Predictions of a model fitted to DFT for real and hypothetical materials (not first-principles results)

Calculations on a (110)-oriented CaLa surface (space group Pm-3m) with ML-DFT (r2SCAN) yield a surface energy of 0.63 J/m².
With ML-HSE06+SOC, we obtain for the interface of Al₀.₈₁₂₅Ga₀.₁₈₇₅P₀.₇₅Sb₀.₂₅ with GaAs₁₋ₓSbₓ (x = 0.125), (001) orientation, at the in-plane lattice constant of GaAs (remark: this method failed a lab check) an electron barrier from the first layer into the second of 0.02 eV.
With ML-r²SCAN+rVV10, we obtain for tetragonal PdHg(101)/γ-AgI(111)B (remark: this method failed a lab check) a work of separation of 0.78 J/m².
Calculations on Rb3CeSc2O6 (space group C2/m) with ML-hybrid DFT (HSE06) yield an estimated band gap of 2.48 eV.